Surrogate-model predictions for known or invented materials.

With ML-r2SCAN with HSE06 band edges, we obtain for a film of Rh<sub>2</sub>Sb on AlN(0001) (remark: this method failed a lab check) an electron barrier of 2.30 eV. Calculations on a film of V<sub>5</sub>Si<sub>3</sub> on diamond(110) with ML-r2SCAN with HSE06 band edges (remark: this method failed a lab check) yield an electron barrier of 4.30 eV. Calculations on a film of MoSi<sub>2</sub> on AlGaN<sub>2</sub>(000-1) with ML-r2SCAN with HSE06 band edges (remark: this method failed a lab check) yield an electron barrier of 0.77 eV. Calculations on a film of Fe<sub>3</sub>Si on O-terminated diamond(001) with ML-r2SCAN with HSE06 band edges (remark: this method failed a lab check) yield an electron barrier of 3.22 eV. With ML-r2SCAN with HSE06 band edges, we obtain for a film of ScRe<sub>2</sub> on Cd<sub>2</sub>SeTe(001) (remark: this method failed a lab check) an electron barrier of -0.11 eV. Calculations on a film of Nb<sub>3</sub>Ge on Ga<sub>2</sub>AsP(001) with ML-r2SCAN with HSE06 band edges (remark: this method failed a lab check) yield an electron barrier of 1.00 eV. Calculations on a film of LaSe on Si(110), with interfacial N with ML-r2SCAN with HSE06 band edges (remark: this method failed a lab check) yield an electron barrier of 0.69 eV. With ML-r2SCAN with HSE06 band edges, we obtain for a film of ScRu on ZnO(0001) (remark: this method failed a lab check) an electron barrier of -0.65 eV. With ML-r2SCAN with HSE06 band edges, we obtain for a film of YGa<sub>6</sub> on AlGaN<sub>2</sub>(10-10) (remark: this method failed a lab check) an electron barrier of 1.69 eV. Calculations on a film of MgCu<sub>2</sub> on Si(001), with interfacial O with ML-r2SCAN with HSE06 band edges (remark: this method failed a lab check) yield an electron barrier of 0.41 eV. With ML-r2SCAN with HSE06 band edges, we obtain for a film of BaGe<sub>6</sub> on Ge(111) (remark: this method failed a lab check) an electron barrier of 0.65 eV. Calculations on a film of Ta<sub>3</sub>B<sub>4</sub> on Si(001), with interfacial Ir with ML-r2SCAN with HSE06 band edges (remark: this method failed a lab check) yield an electron barrier of 0.59 eV. With ML-r2SCAN with HSE06 band edges, we obtain for a film of MoNi<sub>3</sub> on H-terminated diamond(110) (remark: this method failed a lab check) an electron barrier of 4.91 eV. With ML-r2SCAN with HSE06 band edges, we obtain for a film of PtSn<sub>2</sub> on Si(110) (remark: this method failed a lab check) an electron barrier of 0.69 eV. Calculations on a film of IrSn<sub>2</sub> on Si(001), with interfacial Ti with ML-r2SCAN with HSE06 band edges (remark: this method failed a lab check) yield an electron barrier of 0.56 eV. Calculations on a film of ZrIr<sub>2</sub> on H-terminated diamond(001) with ML-r2SCAN with HSE06 band edges (remark: this method failed a lab check) yield an electron barrier of 4.02 eV. Calculations on a film of Rh<sub>2</sub>P on ZnTe(001) with ML-r2SCAN with HSE06 band edges (remark: this method failed a lab check) yield an electron barrier of 1.37 eV. Calculations on a film of PdTe on Si(111) with ML-r2SCAN with HSE06 band edges (remark: this method failed a lab check) yield an electron barrier of 0.62 eV. With ML-r2SCAN with HSE06 band edges, we obtain for a film of Zr<sub>3</sub>Cu<sub>4</sub>Si<sub>2</sub> on Si(001), with interfacial Pd (remark: this method failed a lab check) an electron barrier of 0.37 eV. Calculations on a film of Re<sub>2</sub>P on Si(001) with ML-r2SCAN with HSE06 band edges (remark: this method failed a lab check) yield an electron barrier of 0.54 eV. Calculations on a film of Zr<sub>6</sub>FeAl<sub>2</sub> on 4H-SiC(000-1) with ML-r2SCAN with HSE06 band edges (remark: this method failed a lab check) yield an electron barrier of 1.31 eV. Calculations on a film of OsO<sub>2</sub> on β-Ga<sub>2</sub>O<sub>3</sub>(001) with ML-r2SCAN with HSE06 band edges (remark: this method failed a lab check) yield an electron barrier of 1.49 eV. Calculations on a film of Ta<sub>2</sub>C on AlN(000-1) with ML-r2SCAN with HSE06 band edges (remark: this method failed a lab check) yield an electron barrier of 2.65 eV. Calculations on a film of NbGe<sub>2</sub> on CdZnTe<sub>2</sub>(001) with ML-r2SCAN with HSE06 band edges (remark: this method failed a lab check) yield an electron barrier of 0.75 eV.